1. BaRh2SnSb in P4/nmm: ML-DFT-r2SCAN intraband plasma frequency 3.67 eV
2. Sr2Pd6Bi in C2/m: ML-DFT-r2SCAN K_0 93 GPa
3. ScCd3Sn6Bi5C6(131) surface in Amm2: ML-r2SCAN+rVV10 vacuum work function 4.16 eV
4. junction between LaLu0.5Ga0.5O3 and NaTaO3 (substrate: KTa0.5Sb0.5O3(001)): an ML model of a dielectric-dependent hybrid + SOC (remark: this method failed a lab check) hole barrier from the first layer into the second layer 0.37 eV
5. amorphous Hf47Zr38B15 oxide: ML-DFT-r2SCAN (remark: a learned potential made the glass) zero-frequency dielectric constant 18.9
6. FeTe5(112) surface in Cmcm: ML-DFT-r2SCAN r2SCAN-calculated adsorption energy E_ads for HCOO -0.58 eV
7. Eu4HgF10 in R-3m: ML-DFT-HSE06 predicted E_g 0.07 eV
8. Bi(0001)–KCl(001) interface: ML-r2SCAN+rVV10 (remark: this method failed a lab check) W_sep 0.19 J/m²
9. Fe3AlSi2 in P4/mmm: ML-DFT-r2SCAN intraband plasma frequency 4.62 eV
10. Sr2NiGe in R3m: ML-DFT-r2SCAN average linear thermal expansivity at T = 300 K 16.2 ×10⁻⁶ K⁻¹
11. body-centered cubic Ta, iridium dissolved at low concentration: ML-DFT-r2SCAN enthalpy of solution from the pure element -1.91 eV
12. La4Zn9GaAg2Pt4 in P6/mmm, Zn–Ag exchange defect, charge: 0: ML-DFT-r2SCAN formation energy of a pair of neighbouring anti-site defects 0.03 eV
13. Al with Rh in solid solution (850 K): ML-DFT-r2SCAN ΔG_seg at grain boundaries -0.51 eV
14. AmSbI6 in C2: ML-r2SCAN+rVV10 E_f -0.86 eV/atom
15. CdO in P63mc, Cd migration by the vacancy mechanism, charge: 2, path: the easiest: ML-r2SCAN on a learned potential's paths E_mig 0.77 eV
16. BeTe(110) covered by V2C: ML-DFT-r2SCAN interfacial energy per unit area (γ_int) 1.75 J/m²
17. amorphous Ta65Si17W12Ti6 oxide: ML-r2SCAN+rVV10 (remark: a learned potential made the glass) per-atom formation energy -2.92 eV/atom
18. single-layer MoSi2N4 in contact with Ta(100): ML-r2SCAN+rVV10 unrelaxed work of separation W_sep 0.86 J/m²
19. ZnGaO(AlO3) in Pnma, (210) surface plane: ML-DFT-r2SCAN IP 6.48 eV
20. ZnGa4Al15(101) surface in P4/mmm: ML-DFT-r2SCAN vacuum work function 4.15 eV
21. N-terminated diamond(001) covered by Ti3AlC2: ML-r2SCAN with HSE06 band edges (remark: this method failed a lab check) electron barrier height 3.57 eV
22. Se18H38Hf4O8 in P-1: ML-DFT-HSE06 predicted E_g 2.29 eV
23. Al12O17 in R3m: ML-DFT-r2SCAN K_0 195 GPa
24. InGaP2(110) covered by Ti3Pd5: ML-DFT-r2SCAN interfacial energy per unit area (γ_int) 0.07 J/m²
25. BAs(110) (F-43m)/MgTe(10-10) (P63mc) heterointerface: ML-r2SCAN+rVV10 with HSE06 band edges hole barrier from the film into the substrate 0.97 eV
26. MoRh5Zn4 in P4/mmm, (001) surface: ML-DFT-PBEsol surface energy 2.10 J/m²
27. Ca3Ga2N4 in C2/c, Si on the Ga site, growth conditions most conducive to defect formation: ML-r2SCAN with HSE06 band edges (remark: further charges may be stable) ΔH_f (E_F = E_VBM + E_g/2) 0.51 eV
28. Y4Fe4Al(20-1) surface in C2/m: ML-DFT-r2SCAN vacuum work function 2.89 eV
29. CaCu2ZrO4 in P21212: ML-r2SCANh predicted E_g 3.07 eV
30. Sc6Ga3W2N13 in R3m: ML-DFT-r2SCAN electron band mass 0.74 m0
31. film of HfTe3(001) (P21/m) on HfO2(101) (P42/nmc), lattice match 2: ML-r2SCAN+rVV10 with HSE06 band edges (remark: this method failed a lab check) electron barrier height 3.59 eV
32. Hf in P63/mmc, gold dissolved at low concentration: ML-DFT-r2SCAN enthalpy of solution from the pure element -0.46 eV